{"formula": "La2PdGd", "sg": "P21/m", "xc": "ML-r2SCAN", "estimated band gap [eV]": 0.00}